Predictions of a model fitted to DFT for possibly hypothetical materials (not simulated directly).

Ca3TiVZn6Bi [Pc]
functional: ML-r2SCAN meta-GGA
interband part of Im ε(ω) at a photon energy of 2 eV: 21.1

Li3NiN4 [Pm, No. 6]
functional: ML-r2SCAN meta-GGA
P(EF): 34 %

Fe9Al3S16 [P-4m2]
functional: ML-r2SCAN meta-GGA
abs((N_↑ − N_↓)/(N_↑ + N_↓)) at EF: 25.2 %

Ca4In3Si [Pmm2, No. 25]
functional: ML-r2SCAN meta-GGA
T_Debye: 268 K

RuAsTe [P21, No. 4]
functional: ML-r2SCAN meta-GGA
T_Debye: 398 K

Co3Mn3Se2O16 [P1, No. 1]
functional: ML-r2SCAN+U
saturation magnetic polarisation Js: 0.334 T

Ti2VPt [Ama2, No. 40]
functional: ML-r2SCAN meta-GGA
P(EF): 2 %

NaAlSe2 [C2/m, No. 12], at T = 300 K
functional: ML-r2SCAN meta-GGA
four-phonon scattering as a percentage of all scattering of heat-carrying phonons: 20.3